Predictions of a model fitted to DFT for materials that may not exist:

According to ML-r2SCAN and r2SCAN+rVV10, LiSbS2 in P-1 has a static dielectric constant of 40.5. At the ML-r2SCAN+rVV10 level, Si0.57Al0.22Ca0.21O0.42N0.84 glass (remark: a learned potential made the glass) shows a formation energy of -1.85 eV/atom. At the ML-r2SCAN level, SiO2-WO3-GeO2 glass (molar ratio 76:14:10) (remark: a learned potential made the glass) shows a static dielectric constant of 4.58. At the ML-r2SCAN level, a (1 0 1)-oriented surface of tetragonal Cd2GeTe4 in I-42m, no. 121 shows an ionization potential of 5.45 eV. According to ML-r2SCAN, an isolated N impurity in bcc tantalum has a heat of solution from its element of -0.73 eV. According to ML-HSE06, LaYGa2O6 in Pmn21 has an estimated band gap of 5.58 eV. According to ML-r2SCAN+rVV10, spinel-type MgGa2O4(001) covered by Ta(110) (remark: this method failed a lab check) has a work of separation of 1.64 J/m². At the ML-r2SCAN+rVV10 level, a NaCl(110) [Fm-3m]/Be2C(111) [Fm-3m] stack (remark: this method failed a lab check) shows a work of separation of 0.29 J/m². At the ML-r2SCAN+rVV10 level, monoclinic CsNa2InS3 in C2/m, no. 12 shows a mean electron effective mass of 0.34 electron masses. According to ML-r2SCAN+U, ZnWF6 in C2/c (remark: without LO-TO splitting) has a highest zone-center phonon frequency of 660 cm⁻¹. At the ML-r2SCAN level, Al2CuSe2IO2 in P212121 shows an electronic permittivity by r2SCAN of 5.63. According to ML-r2SCAN with HSE06 band edges, Pt2Te3 in contact with CdS(0001) (remark: this method failed a lab check) has an electron barrier of 0.41 eV. According to ML-HSE06, C6H8CsNO4 in C2/c has an estimated band gap of 5.10 eV. At the ML-HSE06 level, triclinic C15H18INO in P-1, no. 2 shows an estimated band gap of 3.97 eV. According to ML-r2SCAN, Ag3Sb in contact with InGaP2(001) has an interface energy of 0.55 J/m². At the ML-r2SCAN level, the (100) surface of PtO2 in Pnnm (from the bulk band edges) shows an ionization potential of 7.52 eV. According to ML-r2SCAN+rVV10 with HSE06 band edges, Te on Se's site in Ag2BeGeTe3Se in Cm (in the growth that favours it most) (remark: further charges may be stable) has a formation energy with Fermi level in mid gap of -0.05 eV. At the ML-r2SCAN with HSE06 band edges level, a vacant silicon site in triclinic calcium metasilicate (CaSiO3) in P-1, no. 2 (remark: further charges may be stable) shows a transition level above valence band (0/-1) of 2.39 eV. At the ML-HSE06 level, Se41As32S20Ga7 glass (remark: a learned potential made the glass) shows an estimated gap without tail states of 2.17 eV. At the ML-r2SCAN level, orthorhombic Cs3Li3AlGaAs4 in Cmce, no. 64 shows an electronic permittivity by r2SCAN of 6.39. According to ML-r2SCAN, the (100) surface of RbBaHf6N9 in Imm2 has an ionization potential of 3.19 eV. According to ML-r2SCAN with HSE06 band edges, a vacant silicon site in monoclinic SrSi7N10 in Pc, no. 7 (in the growth that favours it most) (remark: further charges may be stable) has a formation energy with Fermi level in mid gap of 6.34 eV. At the ML-r2SCAN level, Sr4BiNTe in C2/c shows a bulk modulus of 36.6 GPa. According to ML-r2SCAN, quasi-harmonic to first order, Si9Ge3Te4S12 in C2/m has a mean linear thermal expansion at 300 K by r2SCAN of 14.1 10⁻⁶/K. At the ML-r2SCAN+rVV10 level, W(110) on Ga2O3(11−20) (corundum structure) (remark: this method failed a lab check) shows a work of separation of 2.73 J/m². According to ML-r2SCAN, a (1 1 0)-oriented surface of monoclinic Cu2MoWO6 in P2, no. 3 has a work function of 4.94 eV. According to ML-PBEsol, GeLaTi3Os2SnS in P4/nmm has a shear modulus of 60 GPa. According to ML-r2SCAN, orthorhombic Te2Ge in Pmma, no. 51 has a shear modulus of 9.5 GPa. According to ML-r2SCAN, La0.5Si0.39Mg0.11O0.66N0.66 glass (remark: a learned potential made the glass) has a static dielectric constant of 19.8. At the ML-r2SCAN with HSE06 band edges level, a chlorine-for-oxygen substitution in rhombohedral Al6WO12 in R-3, no. 148 (in the growth that favours it most) (remark: further charges may be stable) shows a formation energy with Fermi level in mid gap of 1.89 eV. At the ML-r2SCAN level, SrO–SiO2–TiO2 glass (52 mol% SrO, 36 mol% SiO2, 12 mol% TiO2) (remark: a learned potential made the glass) shows a static dielectric constant of 10.8. According to ML-r2SCAN with HSE06's shift, amorphous Ba38Ge37La25 oxide (remark: a learned potential made the glass; this method failed a lab check) has an estimated Tauc gap of 4.97 eV.